Surrogate-model predictions

Formula, Space group, System, Method, Remark, Result
beta-gallia, C2/m, (Ba_Ga–Sn_Ga) defect complex, ML-estimated HSE, shallow levels aren't counted, transition level above valence band (+1/0) 0.96 eV
baddeleyite-type hafnium dioxide, -, (Re_Hf–Si_O) defect complex, ML-predicted HSE, shallow levels aren't counted, transition level above valence band (0/-1) 3.37 eV
2H-tungsten(IV) selenide, -, (Ag_W–Cl_Se) defect complex, surrogate HSE, shallow levels aren't counted, transition level above valence band (0/-1) 0.56 eV
wurtzite AlN, P63mc, Cl on N's site next to interstitial N, estimated HSE, shallow levels aren't counted, transition level above valence band (+3/+2) 0.51 eV
Si2N2O, Cmc21, Cl on O's site next to interstitial O, ML-HSE, shallow levels aren't counted, transition level above valence band (+1/0) 1.68 eV
c-boron nitride, -, (Lu_B–O_N) defect complex, ML-predicted HSE, shallow levels aren't counted, transition level above valence band (+1/0) 4.79 eV
theta-Al2O3, C2/m, As on O's site next to interstitial F, ML-HSE, shallow levels aren't counted, transition level above valence band (-1/-2) 3.97 eV
zinc(II) oxide (ZnO), -, (Ge_Zn–Li_i) defect complex, ML-predicted HSE, shallow levels aren't counted, transition level above valence band (+3/+1) 1.89 eV
diamond-cubic Ge, Fd-3m, Sn on Ge's site next to interstitial Be, ML-estimated HSE, shallow levels aren't counted, transition level above valence band (+2/0) 0.33 eV
gallium(III) nitride (GaN), -, (F_N–Sn_Ga) defect complex, estimated HSE, shallow levels aren't counted, transition level above valence band (+3/+1) 1.44 eV
bixbyite In2O3, Ia-3, P on O's site next to interstitial Cu, ML-estimated HSE, shallow levels aren't counted, transition level above valence band (+1/0) 1.79 eV
hafnium zirconate (HfZrO4), Pc, "(Cu_Zr–F_i) defect complex, ordered alloy", ML-HSE, shallow levels aren't counted, transition level above valence band (-1/-2) 1.61 eV
anatase titania, -, (C_Ti–P_Ti) defect complex, estimated HSE, shallow levels aren't counted, transition level above valence band (+1/-1) 3.49 eV
monoclinic zirconium oxide, -, (P_Zr–Re_Zr) defect complex, estimated HSE, shallow levels aren't counted, transition level above valence band (+2/+1) 3.69 eV
quartz (silicon dioxide), P3221, (Nb_Si–Sn_Si) defect complex, estimated HSE, shallow levels aren't counted, transition level above valence band (+1/0) 4.39 eV
2H-MoS2, P63/mmc, B on Mo's site next to Be on Mo's site, ML-predicted HSE, shallow levels aren't counted, transition level above valence band (0/-1) 0.29 eV